Surrogate-model predictions for known or invented materials (not first-principles results):

Within ML-r2SCAN, a Fe/c-BN(001) Schottky junction is found to have an interface energy of 5.1 J/m². non-crystalline HfBiSiOxNy (Hf:Bi:Si = 69:16:15, O:N = 71:29) was studied in ML-r²SCAN+rVV10 (remark: a learned potential made the glass), where its Young's modulus equals 130 GPa. Within ML-r2SCAN, non-crystalline GaTaMgOxNy (Ga:Ta:Mg = 48:42:10, O:N = 90:10) (remark: a learned potential made the glass) is found to have an estimated gap with tail states of 3.3 eV. Chlorine replacing selenium in monoclinic Ag2In2SSe3 [C2] was studied in ML-r²SCAN+rVV10 with HSE06 band edges (remark: further charges may be stable), where its transition level above valence band (+1/0) equals 1.1 eV. a TiPt3/CdSe(0001) Schottky junction was studied in ML-r²SCAN with HSE06 band edges (remark: this method failed a lab check), where its electron barrier equals -0.2 eV. Within ML-r²SCAN+rVV10, orthorhombic W2C(010) grown on orthorhombic CsS(101), coincidence cell 3 (remark: this method failed a lab check) is found to have a work of separation of 1.7 J/m². non-crystalline B38C55Zr7 (2.369 g/cc) was studied in ML-r²SCAN+rVV10 (remark: a learned potential made the glass), where its Young's modulus equals 269 GPa. Within ML-r²SCAN+rVV10 with HSE06 band edges, a film of cubic GdSb(100) on tetragonal Ba2OTe(001) (remark: this method failed a lab check; 4f levels left out) is found to have an electron barrier of 0.9 eV. Within ML-r²SCAN with HSE06 band edges, chlorine replacing oxygen in trigonal GeO4Si [P3_121] (remark: further charges may be stable) is found to have a transition level above valence band (+1/0) of 4.7 eV. hexagonal intermetallic SrAuPd [P-6] was studied in ML-r2SCAN, where its shear modulus equals 24 GPa. Within ML-r²SCAN+rVV10, Fm-3m Ir(111) on R32 Ni3Se2(10-11) (remark: this method failed a lab check) is found to have a work of separation of 2.3 J/m². monolayer ZrS3 on Ag(100) was studied in ML-r²SCAN+rVV10, where its unrelaxed work of separation equals 0.8 J/m². A (121)-oriented surface of orthorhombic MgLaGaSe4 (magnesium lanthanum gallium selenide) [Pnma] was studied in ML-r2SCAN, where its ionization potential equals 5.8 eV. A (001)-oriented surface of orthorhombic La3NbO7 (lanthanum niobium oxide) [C222_1] was studied in ML-r2SCAN, where its ionization potential equals 5.2 eV. YAs on InGaAs2(001) was studied in ML-r²SCAN with HSE06 band edges (remark: this method failed a lab check), where its electron barrier equals 0.1 eV. The (0001) surface of Sr2CaC6O6N6 [R-3] was studied in ML-r2SCAN, where its surface energy equals 0.4 J/m².